formula	symmetry	method	G-modulus [GPa]
FeAgPd	P4/nmm	ML-r²SCAN+rVV10	47.3